Estimated by a model fitted to DFT

compound	case	functional	remark	result
2H-aluminum nitride	Sn(Al)-Co(i) pair	ML-HSE06	shallow levels aren't counted	E(3+/2+) - E_VBM 0.91 eV
ferroelectric orthorhombic hafnium dioxide	Re(Hf)-C(i) pair	estimated HSE06	shallow levels aren't counted	E(3+/+) - E_VBM 2.82 eV